Na2SiO3 in Cmc21 by ML-r²SCAN → ε∞ 2.36
HoVO4 (holmium orthovanadate) in No. 141 by ML-HSE06 → ε∞ 3.80
Mg2HgZn2S5 in No. 119 by ML-HSE06 → ε∞ 4.89
SrNiP2O7 in P21/c by ML-HSE06 → ε∞ 2.74
K2HfSnSe4 in No. 13 by ML-r²SCAN → ε∞ (r2SCAN) 7.59
Ti2In4Pb2CO14 in No. 12 by ML-r²SCAN → ε∞ (r2SCAN) 5.14
Na3GaSiO5 in Pna21 by ML-r²SCAN → ε∞ 2.51
Bi2O2BrCl in P4mm by ML-r2SCANh → ε∞ 5.50
RbBe2Al7V2O18 in R-3m by ML-HSE06 → ε∞ 2.83
C12H13N3S in No. 2 by ML-r²SCAN → ε∞ (r2SCAN) 3.11
YCdInTe4 in No. 1 by ML-r2SCAN and r2SCAN+rVV10 → ε∞ 8.4
InAlTe3 in Cm by ML-r2SCAN and r2SCAN+rVV10 → ε∞ 8.3
SrMnOTe in No. 11 by ML-HSE06 → ε∞ 4.93
Y2W2O9 in P-1 by ML-r²SCAN → ε∞ 4.53
Sr2HfZrN4 in No. 99 by ML-r²SCAN → ε∞ 6.35
NaLiInAgCl6 in R3 by ML-r2SCAN and r2SCAN+rVV10 → ε∞ 3.18
CsNbTeO6 in No. 149 by ML-r²SCAN → ε∞ 3.33
Li2GaGePS3 in No. 1 by ML-r²SCAN → ε∞ (r2SCAN) 5.30
CaZrN2 in I41/amd by ML-HSE06 → ε∞ 8.1
Lu15InO16Se8 in Cm by ML-r²SCAN → ε∞ 5.61
Ba2Cu2ThS5 in Pm by ML-HSE06 → ε∞ 5.81
K8NaAg7N8F40 in No. 5 by ML-r²SCAN → ε∞ (r2SCAN) 2.44
Cu2PdO4 in No. 88 by ML-HSE06, on the structure from r2SCAN+U → ε∞ 8.8
Ca2ZnSi2O7 in No. 9 by ML-r²SCAN → ε∞ (r2SCAN) 2.87